Estimates, from a fitted model

# ML-estimated band gap energy [electron volts]
Lu1.95Nd0.05O3 | 5.6
Pt0.75Ir0.25O2 | 1.0
Cs0.75Rb0.25Al7Se11 | 3.1
CsNbS2O7 | 3.8
monoclinic RbI0.96P0.04O3 (P21/m, No. 11) | 4.0
PbSnInO3F | 2.7
GaLa25O39 | 5.5
Ta7Ba3O19 | 3.6
SnIn4S7 | 2.0
TlSe0.06S0.94 | 1.2
CoTe1.4Ti0.6O5 (Cmcm) | 2.7
FeZnMo2.9W0.1O8 (P63mc) | 1.2
MnCu2O3 | 1.1
Al32P21Ir6 (P31m) | 1.4
InSb2S4F | 1.8
AgLa3GeSe7 | 2.0
Cd2GeSe4 | 1.8
Ce2O0.8S2.2 | 1.8
Sc0.6In0.4P | 1.0
CsErSnO4 | 4.2
Mg0.37Mn0.63GeN2 | 2.7
Cu2SnO3F2 | 2.8
Cs3HS4Mo | 2.2
MoCl2O6 | 3.6